# Predictions of a model fitted to DFT

## film of largely disordered Mn on a-ZrO₂, with 7 interfacial O atoms per nm²
ML-r²SCAN results
remark: a learned potential made the glass; this method failed a lab check
metal gate effective work function: 4.6 eV

## Sb3Re on amorphous Al2O3
ML-r²SCAN results
remark: a learned potential made the glass; this method failed a lab check
metal gate effective work function: 4.7 eV

## film of crystalline Hf₃Zn on a-HfO₂, with 2 interfacial O atoms per nm²
ML-r²SCAN results
remark: a learned potential made the glass; this method failed a lab check
metal gate effective work function: 3.6 eV

## film of Mo₃Ti on a-ZrO₂
ML-r²SCAN results
remark: a learned potential made the glass; this method failed a lab check
metal gate effective work function: 4.0 eV